Q: What does ML-r2SCAN meta-GGA give for amorphous Co-Y-Al-B alloy (14 at.% Y, 8 at.% Al and 3 at.% B, balance Co) (remark: a learned potential made the glass)?
A: The E_form is -0.02 eV/atom.

Q: What does ML-r2SCAN+rVV10 give for amorphous Sb76Ta24 oxide (remark: a learned potential made the glass)?
A: The E_form is -1.81 eV/atom.

Q: What does ML-r2SCAN+rVV10 give for amorphous Ge22Sb4Te74 (remark: a learned potential made the glass)?
A: The E_form is 0.08 eV/atom.

Task: estimate the ML-r2SCAN+rVV10 result for amorphous Ga53Y41Sn6 oxide (remark: a learned potential made the glass).
Answer: E_form -2.76 eV/atom